# Values estimated by a neural network for real and hypothetical materials (not first-principles results)

ML-DFT (r2SCAN) run on Mg5B3 [I4/mcm], (100) surface finished: surface energy = 0.85 J/m²
ML-r²SCAN+rVV10 run on Zn2HgSe3 [Imm2, orthorhombic] finished: bulk modulus = 63 GPa
ML-r²SCAN+rVV10 run on amorphous 74.7SiO2·14.9Al2O3·10.3GeO2 (remark: a learned potential made the glass) finished: density = 2.49 g/cm³
ML-DFT (r2SCAN) run on Ti3Au–InGaAs2(110) interface finished: interface energy = 0.06 J/m²